Estimated by a model fitted to DFT

Calculations on TbZn(111) [Pm-3m] on a Hf(0001) [P63/mmc] substrate with estimated r2SCAN+rVV10 yield a work of separation of 2.9 J/m².
With estimated r2SCAN+rVV10, we obtain for HfIr3(111) [Pm-3m] on a VTc(111) [Pm-3m] substrate a work of separation of 4.89 J/m².
Calculations on Mn2Au(110) [I4/mmm] on a K2SiF6(111) [Fm-3m] substrate with estimated r2SCAN+rVV10 (remark: this method failed a lab check: work of separation) yield a work of separation of 0.18 J/m².
Calculations on Cmc21 MoP2(111) on Cmce Ga(111) with estimated r2SCAN+rVV10 yield a work of separation of 1.8 J/m².
Calculations on WN(0001) [P-6m2] on a Mg2NF(100) [I41/amd] substrate with estimated r2SCAN+rVV10 (remark: this method failed a lab check: work of separation) yield a work of separation of 2.38 J/m².
Calculations on YbIn(100) [Pm-3m] on a CrB4(101) [Pnnm] substrate with estimated r2SCAN+rVV10 yield a work of separation of 2.93 J/m².
Calculations on CoPt(101) [P4/mmm] on a Zr(0001) [P63/mmc] substrate with estimated r2SCAN+rVV10 yield a work of separation of 4.88 J/m².
With estimated r2SCAN+rVV10, we obtain for V2GaC(0001) [P63/mmc] on an YB12(111) [Fm-3m] substrate a work of separation of 7.67 J/m².
Calculations on Fm-3m ThN(100) on P42/mcm AgTaF6(001) with estimated r2SCAN+rVV10 (remark: this method failed a lab check: work of separation) yield a work of separation of 1.81 J/m².
Calculations on Zn(0001) [P63/mmc] on a CsH(100) [Fm-3m] substrate with estimated r2SCAN+rVV10 (remark: this method failed a lab check: work of separation) yield a work of separation of 0.64 J/m².
Calculations on TaAs(103) [I41md] on an Au(100) [Fm-3m] substrate with estimated r2SCAN+rVV10 yield a work of separation of 1.92 J/m².
With estimated r2SCAN+rVV10, we obtain for YNiSb(110) [F-43m] on a KLaO2(0001) [R-3m] substrate a work of separation of 0.5 J/m².
With estimated r2SCAN+rVV10, we obtain for MoB2(10-11) [R-3m] on a Fe3Al2Si4(021) [Cmcm] substrate a work of separation of 4.4 J/m².
Calculations on Nb4N5(001) [I4/m] on a Cu15Si4(100) [I-43d] substrate with estimated r2SCAN+rVV10 yield a work of separation of 1.96 J/m².
Calculations on CoAl(110) on ReO3(110) (rhenium trioxide structure) with estimated r2SCAN+rVV10 (remark: this method has passed no lab check, and failed one on pairs that react) yield a work of separation of 1.26 J/m².
With estimated r2SCAN+rVV10, we obtain for V(110) [Im-3m] on a HfRu(110) [Pm-3m] substrate a work of separation of 4.66 J/m².